A fitted model's guesses for known or invented materials.

Task: estimate the ML-HSE06 result for orthorhombic RbVO6S (space group P212121).
Answer: estimated band gap 3.4 eV